# Properties predicted by machine learning for materials that may not exist (not calculations)

Formula  Space group  Method  Electron effective mass m* [m0]
ThNI  R-3m  ML-DFT (r2SCAN)  1.2